thorium aluminum sulfide (ThAl2S5) has an ML-estimated volume per atom of 21.4 Å³.